At the ML model of the study of adsorption in HSE06 (starting from r²SCAN+rVV10's structures) level, Y₄Te₆O₁₉(110) surface in I23, no. 197 shows an adsorption energy E_ads of CO calculated with the HSE06 hybrid functional of -0.56 eV.
According to ML-DFT (r2SCAN), MnCoB₂(001) surface in Pmma, no. 51 has an E_ads(H) from r2SCAN of -0.24 eV.
According to ML-RPBE, the (102) surface of Al3GaP4 in I-42m has a DFT-RPBE adsorption energy E_ads of C of 3.88 eV.
At the ML-BEEF-vdW, on RPBE's structures level, ScRh₆As₄(10-11) surface in P-6m2, no. 187 shows a BEEF-vdW adsorption energy of CO of -2.01 eV.
According to an ML model of the study of adsorption in HSE06 (starting from r²SCAN's structures), KPd₃Te₄(20-1) surface in Fmm2, no. 42 has a HSE06 adsorption energy of H of 0.20 eV.
According to an ML model of the study of adsorption in HSE06 (starting from r²SCAN's structures), Ca₂NiMoO₆(111) surface in Fm-3m, no. 225 has a HSE06 adsorption energy of H of -0.66 eV.
According to ML-DFT (r2SCAN), OsO₂Br₂(103) surface in I4/mmm, no. 139 has a ΔE_ads(CH₃) at the r²SCAN level of 0.65 eV.
At the ML model of the study of adsorption in HSE06+D4 (starting from r²SCAN's structures) level, In₂GeCl₈(110) surface in C2/m, no. 12 shows an energy of adsorption of OH from the D4-corrected HSE06 hybrid functional of 1.58 eV.